amorphous B0.9Zn0.1O1.45 on monolayer MoTe2 by ML-r2SCAN with hybrid band edges (remark: a learned potential made the glass; this method failed a lab check) → conduction band discontinuity ΔE_c (positive if higher in B₀.₉Zn₀.₁O₁.₄₅) 2.48 eV
amorphous Hf0.7Ge0.3O1.45N0.36 on monolayer MoTe2 by ML-r2SCAN with hybrid band edges (remark: a learned potential made the glass; this method failed a lab check) → conduction band discontinuity ΔE_c (positive if higher in Hf₀.₇Ge₀.₃O₁.₄₅N₀.₃₆) 1.22 eV